Output of a DFT surrogate for possibly hypothetical materials (not simulated directly):

Hg6ZrO8 (space group P1)
functional: ML-hybrid DFT (HSE06)
heat of formation: -0.9 eV per atom

ZnCdSe (25% Zn)/InPSb (43.75% Sb) heterostructure, pseudomorphic on ZnTe(001)
functional: ML-HSE06 with spin–orbit coupling
remark: this method failed a lab check
band offset CBM(InP0.5625Sb0.4375) − CBM(Zn0.25Cd0.75Se): 0.1 eV

GdTmFe4B4O15(10-11) surface (space group P3121)
functional: ML-DFT (r2SCAN)
surface formation energy: 1.0 J/m²

two-layer SnAs2S6
functional: ML-r²SCAN+rVV10
remark: this method failed a lab check
W_sep: 0.25 J/m²